crystal	space group	method	static dielectric constant
PbAgBr3	Cmcm, no. 63	ML-HSEsol	30.4
LaSr10Te2AsSe11	I-42m, no. 121	ML-r²SCAN	16.9
Gd3DyHf2O10	Cmce	ML-GGA-PBEsol	17.4
NaBa3H2P3O12	C2/c, no. 15	ML-r²SCANh	9.1
Rh2LiBa2K3O8	Cm, no. 8	ML-r²SCAN	15.3
Gd2La4Si2O13	P2_1/c, no. 14	ML-r²SCAN	18.7
C2ONCl	P-1	ML-HSEsol	3.65
SnCdAg2Se3S	Pmmm, no. 47	ML-r²SCAN	11.8
W3TcSe8	P-6m2	ML-r²SCAN and r²SCAN+rVV10	12.5
V2CdBaO7	Pnma, no. 62	ML-r²SCAN	11.8
TlGaAg4S4Cl2	I-4m2	ML-r²SCAN and PBEsol+U	12.4
AuAs2O6	C2/m, no. 12	ML-PBEsol+U	12.6